These calculated values have been blurred a little, so none is exact.

Result for the Si0.28125Ge0.71875/Si0.5Ge0.5 interface grown on Ge(001), approximate HSE06 + SOC level, electron barrier from the first layer into the second: -0.53 eV.
The short answer is that the approximate HSE06 + SOC electron barrier from the first layer into the second for the GaAs0.6875P0.3125/In0.625Al0.375P interface grown on GaAs(001) is 0.35 eV.
For reference, the approximate HSE06 + SOC electron barrier from the first layer into the second for the Si0.78125Ge0.21875/Ge interface grown on Si0.75Ge0.25(001) is about 0.33 eV.
System: the Al0.75Ga0.25N/GaN interface grown on AlN(0001); functional: approximate HSE06 + SOC; electron barrier from the first layer into the second: -1.09 eV.
Approximate HSE06 + SOC electron barrier from the first layer into the second for the In0.125Ga0.875As0.75Sb0.25/MgS0.5625Te0.4375 interface grown on InP(110) (remark: this method failed a lab check: barrier for electrons): about 1.08 eV.
The approximate dielectric-dependent hybrid + SOC electron barrier from the first layer into the second for the β-Al1.5Ga0.5O3/β-Ga2O3 interface grown on β-Al0.75Ga1.25O3(001) is about -1.36 eV.
Approximate dielectric-dependent hybrid + SOC predicts the electron barrier from the first layer into the second for the Sr0.5Pb0.5HfO3/KTa0.75Sb0.25O3 interface grown on KTaO3(001) (remark: this method failed a lab check: barrier for electrons) to be -1.08 eV.
Q: What is the approximate HSE06 + SOC electron barrier from the first layer into the second for the In0.625Al0.375P/InP interface grown on InP(001)? A: -0.13 eV.
In this work, the electron barrier from the first layer into the second for the In0.625Al0.375As0.5625P0.4375/In0.5625Ga0.4375As interface grown on InP(001) at the approximate HSE06 + SOC level is -0.50 eV.
The approximate dielectric-dependent hybrid + SOC prediction for the electron barrier from the first layer into the second of SrZr0.25Sn0.75O3/KTaO3 on KTaO3(001) (remark: this method failed a lab check: barrier for electrons) is about -1.36 eV.
What does approximate HSE06 + SOC give for the electron barrier from the first layer into the second of the In0.8125Al0.1875As0.5P0.5/InP interface grown on InP(110)? about 0.0 eV.
This section concerns Hg0.5625Mg0.4375S0.5Te0.5/CdSe0.875Te0.125 on ZnTe(001), whose electron barrier from the first layer into the second in approximate HSE06 + SOC is 0.13 eV.
For a system consisting of the In0.875Al0.125P/In0.3125Al0.6875As interface grown on In0.375Ga0.625As(001), the approximate HSE06 + SOC electron barrier from the first layer into the second is 0.19 eV.
In approximate HSE06 + SOC, the electron barrier from the first layer into the second associated with AlAs/GaAs0.8125P0.1875 on GaP0.625Sb0.375(001) is about -0.25 eV.
For a system consisting of the Al0.5625Ga0.4375As0.9375Sb0.0625/In0.75Ga0.25P interface grown on GaAs(110), the approximate HSE06 + SOC electron barrier from the first layer into the second is -0.63 eV.
Using approximate HSE06 + SOC, we find that the electron barrier from the first layer into the second for the Al0.125Ga0.875As0.75Sb0.25/Ge interface grown on Ge(110) (remark: this method failed a lab check: barrier for electrons) is about 0.0 eV.
Result for the Ge/Si0.84375Ge0.15625 interface grown on Ge(001), approximate HSE06 + SOC level, electron barrier from the first layer into the second: about -0.99 eV.
Modelling the In0.6875Al0.0625Ga0.25P/GaAs interface grown on GaAs(001) with approximate HSE06 + SOC, one finds that the electron barrier from the first layer into the second is -0.2 eV.
